Estimated by a model fitted to DFT

Calculations on Cu3Au(111) in contact with LiF(110) with estimated r²SCAN+rVV10 (remark: this method failed a lab check: a work of adhesion's change between two substrates) yield an ideal work of separation of 0.54 J/m2. Calculations on the cubic Ir(111)/cubic Ca3SnO(110) interface with estimated r²SCAN+rVV10 (remark: this method failed a lab check: work of separation) yield an ideal work of separation of 2.13 J/m2. Calculations on the cubic Yb(100)/ε-GaSe(0001) interface with estimated r²SCAN+rVV10 (remark: this method failed a lab check: work of separation) yield an ideal work of separation of 1.02 J/m2. With estimated r²SCAN+rVV10, we obtain for the orthorhombic GdAlO3(001)/monoclinic ScTaO4(110) interface an ideal work of separation of 2.41 J/m2. Calculations on the rhombohedral PdCoO2(01-12)/tetragonal LaCuOSe(102) interface with estimated r²SCAN+rVV10 (remark: this method failed a lab check: work of separation) yield an ideal work of separation of 1.14 J/m2. With estimated r²SCAN+rVV10, we obtain for R-3m BaGeF6(01-12) on Pm-3m CsPbF3(100) an ideal work of separation of 0.63 J/m2. With estimated r²SCAN+rVV10, we obtain for I4/mmm SrGa4(112) on P-3m1 SrMg2N2(0001) (remark: this method failed a lab check: work of separation) an ideal work of separation of 1.02 J/m2. Calculations on Fd-3m PrMg2(100) on Pm-3m YbHg(110) with estimated r²SCAN+rVV10 yield an ideal work of separation of 1.83 J/m2. Calculations on P-421c Pd4S(110) on Cmcm SrSn(010) with estimated r²SCAN+rVV10 yield an ideal work of separation of 2.31 J/m2. Calculations on the rhombohedral Ba3Nb2O8(0001)/trigonal CaO2H2(0001) interface with estimated r²SCAN+rVV10 yield an ideal work of separation of 0.77 J/m2. Calculations on the cubic RuAl(100)/cubic HfO2(110) interface with estimated r²SCAN+rVV10 (remark: this method failed a lab check: work of separation) yield an ideal work of separation of 2.11 J/m2. With estimated r²SCAN+rVV10, we obtain for the tetragonal Hf2Ge(112)/rhombohedral Ba3Nb2O8(0001) interface (remark: this method failed a lab check: work of separation) an ideal work of separation of 1.05 J/m2. Calculations on Ti(0001) in contact with Al-terminated V2AlC(0001) with estimated r²SCAN+rVV10 (remark: this method has passed no lab check, and failed one on pairs that react) yield an ideal work of separation of 4.18 J/m2. With estimated r²SCAN+rVV10, we obtain for the inverse perovskite Ti3InN(100)/orthorhombic IrSi(011) interface an ideal work of separation of 3.71 J/m2. With estimated r²SCAN+rVV10, we obtain for P6422 TaSi2(10-10) on Fm-3m CdO(100) (remark: this method failed a lab check: work of separation) an ideal work of separation of 2.21 J/m2. Calculations on the tetragonal ZrAl3(001)/tetragonal FePt(101) interface with estimated r²SCAN+rVV10 yield an ideal work of separation of 3.88 J/m2. With estimated r²SCAN+rVV10, we obtain for the face-centered cubic Rh(111)/tetragonal NbAs(101) interface an ideal work of separation of 4.07 J/m2. Calculations on the t-ZrO2(100)/layered perovskite Ca3Ti2O7(100) interface with estimated r²SCAN+rVV10 yield an ideal work of separation of 1.24 J/m2. Calculations on the tetragonal Fe2B(001)/cubic V3Sn(100) interface with estimated r²SCAN+rVV10 yield an ideal work of separation of 5.13 J/m2. Calculations on Mg(0001) in contact with corundum-type Ga2O3(11−20) with estimated r²SCAN+rVV10 (remark: this method failed a lab check: a work of adhesion's change between two substrates) yield an ideal work of separation of 2.32 J/m2. Calculations on CuZn(110) in contact with OsB2(210) with estimated r²SCAN+rVV10 (remark: this method has passed no lab check, and failed one on pairs that react) yield an ideal work of separation of 2.91 J/m2. With estimated r²SCAN+rVV10, we obtain for the orthorhombic TiGe2(010)/columbite-type MgNb2O6(100) interface (remark: this method failed a lab check: work of separation) an ideal work of separation of 0.75 J/m2. Calculations on the cubic ZrN(100)/body-centered cubic Li(110) interface with estimated r²SCAN+rVV10 yield an ideal work of separation of 1.44 J/m2. With estimated r²SCAN+rVV10, we obtain for the cubic ScSe(100)/monoclinic CoGe(001) interface an ideal work of separation of 2.57 J/m2. With estimated r²SCAN+rVV10, we obtain for Pnma Ir2Si(010) on F-43m LuNiSb(110) (remark: this method failed a lab check: work of separation) an ideal work of separation of 3.42 J/m2. Calculations on the α-Co2Si(001)/CrB-type NiB(010) interface with estimated r²SCAN+rVV10 yield an ideal work of separation of 3.32 J/m2. With estimated r²SCAN+rVV10, we obtain for the 3C-Ag(110)/cubic YB6(110) interface an ideal work of separation of 2.16 J/m2. With estimated r²SCAN+rVV10, we obtain for Bi(0001) in contact with Ta3N5(110) (remark: this method failed its lab check) an ideal work of separation of 0.57 J/m2. With estimated r²SCAN+rVV10, we obtain for the hexagonal FeSn(20-21)/tetragonal ZrS(001) interface an ideal work of separation of 0.78 J/m2. Calculations on the rhombohedral Ni3Se2(10-11)/cubic SrCl2(111) interface with estimated r²SCAN+rVV10 (remark: this method failed a lab check: work of separation) yield an ideal work of separation of 0.42 J/m2. Calculations on P42/mnm SnO2(100) on Fm-3m CdF2(110) with estimated r²SCAN+rVV10 yield an ideal work of separation of 1.33 J/m2. Calculations on P6/mmm ScB2(10-11) on I4/mcm TiSb2(110) with estimated r²SCAN+rVV10 yield an ideal work of separation of 1.95 J/m2.